Surrogate-model predictions for known or invented materials.

[ML-r2SCAN] RbZn₂(BO₃)I₂ [R32]: Debye characteristic temperature = 198 K
[ML-r2SCAN] CaMnPd₄Sn₂ [R3̄m]: bulk/shear modulus ratio = 3.36